We used a machine-learned model to estimate what the named method would give for every value below; these are not calculations or measurements. Some random noise has been added.

Result for interstitial Ni at the interface that Si(110) forms with CoSi2 (fluorite type) (remark: an idealized interface), estimated r2SCAN level, interfacial segregation energy: -1.1 eV.
System: substitutional Mg on the Si site placed at the Yb-on-Si(111) interface (remark: an idealized interface); functional: estimated r2SCAN; minimum segregation energy (interface minus semiconductor interior, at the most favourable site): about -1.6 eV.
The value we adopt for the estimated r2SCAN segregation energy per atom (most stable interface position minus a position inside the semiconductor) of the Al_Si substitutional defect located at the Si(001)/TaSn2 boundary (remark: an idealized interface) is about -1.23 eV.
With the estimated r2SCAN functional, the interface segregation energy (lowest-energy interface site minus semiconductor bulk site) for Nb3Ge (A15) on Ge(110) with Si on the Ge sublattice at the interface (remark: an idealized interface) works out to -0.39 eV.
Entry for a single Ru interstitial at the interface of Ge(111) with an overlayer of BaSi (remark: an idealized interface): estimated r2SCAN dopant segregation energy = -2.5 eV.
In estimated r2SCAN, the bulk-to-interface segregation energy associated with an interface between EuSi2 and Si(001) containing Zn at an interstitial site (remark: an idealized interface) is about -2.09 eV.
In the case of Mo at an interstitial site at an interface site in the Yb (fcc)/Si(111) stack (remark: an idealized interface), the dopant segregation energy from estimated r2SCAN is -1.7 eV.
Method: estimated r2SCAN; property: segregation energy; structure: the Mg-on-Si substitution at the SiGe(001) face beneath a layer of amorphous HfO1.22N0.52 (remark: an idealized interface; a learned potential made the glass); value: about -1.57 eV.
The estimated r2SCAN best-site segregation energy (interface minus semiconductor interior) for the Nb (bcc)/Si(001) interface with substitutional S on the Si site (remark: an idealized interface) is about -2.2 eV.
Question: For substitutional P on the Ge site at the interface of Ni2Si (Co2Si type) on Ge(110) (remark: an idealized interface), what is the dopant segregation energy (positive if the dopant prefers the semiconductor interior to every interface site) in estimated r2SCAN? Answer: -1.6 eV.
For the energy of segregation (dopant at the optimal interface site minus dopant in the semiconductor) of the S interstitial at the buried interface of WSi2 (MoSi2 type)-covered Si(001) (remark: an idealized interface), estimated r2SCAN yields -2.3 eV.
The estimated r2SCAN value of the bulk-to-interface segregation energy for Au at an interstitial site at the junction of amorphous Sc0.9Al0.1O1.5 and Si(001) (remark: an idealized interface; a learned potential made the glass) is -0.91 eV.
Property: segregation energy (minimum dopant energy over interface sites minus its energy within the semiconductor); system: an interface between Hf and Si(001) containing Mg on a host lattice site (remark: an idealized interface); estimated r2SCAN value: about -3.3 eV.
For substitutional Zn on the Ge site at the buried interface of Mo-covered Ge(111) (remark: an idealized interface), we find the estimated r2SCAN segregation energy per atom (most stable interface position minus a position inside the semiconductor) to be -0.81 eV.
The interfacial segregation energy that estimated r2SCAN assigns to N substituting for Si at the interface that Si(001) forms with ScNiGa2 (relaxed from COD 1522446) (remark: an idealized interface) is -2.12 eV.
